Crystal & Theory & Remark & Work per unit area to separate the interface into two free surfaces [J m⁻²] \\
\hline
monoclinic lanthanum niobate (22-1) grown on cubic zirconia (111) & ML-r2SCAN+rVV10 & this method failed a lab check & 1.95 \\
monoclinic gallium oxide (100) grown on orthorhombic silver sulfate (011) & ML-r2SCAN+rVV10 & this method failed a lab check & 0.77 \\
cubic rubidium fluoride (100) grown on trirutile magnesium bismuthate (110) & ML-r2SCAN+rVV10 & this method failed a lab check & 0.54 \\
Pm-3m ZrRu(110) on Ia-3 Tm2O3(110) & ML-r2SCAN+rVV10 & this method failed a lab check & 1.74 \\
P21 Te2O5(001) on P-3m1 PdTe2(0001) & ML-r2SCAN+rVV10 & this method failed a lab check & 0.38 \\
hexagonal zirconium (0001) grown on trigonal hafnium diselenide (0001) & ML-r2SCAN+rVV10 & this method failed a lab check & 1.77 \\
R-3m PtCoO2(0001) on Pm-3m BaZrO3(100) & ML-r2SCAN+rVV10 & this method failed a lab check & 2.65 \\
Fm-3m TiN(100) on P63/mmc PdTe(10-10) & ML-r2SCAN+rVV10 & this method failed a lab check & 1.00 \\
tetragonal tin (101) grown on cubic gallium antimonide (110) & ML-r2SCAN+rVV10 & this method failed a lab check & 0.78 \\
F-43m BeSe(110) on P42/mnm SnO2(110) & ML-r2SCAN+rVV10 & this method failed a lab check & 0.97 \\
fluorite-type nickel disilicide (111) grown on MgB (210) [Pnma] & ML-r2SCAN+rVV10 & this method failed a lab check & 2.02 \\
tetragonal InGaAs$_{2}$ (112) [zincblende (110)] grown on orthorhombic InSbS$_{3}$ (001) & ML-r2SCAN+rVV10 & this method failed a lab check & 0.31 \\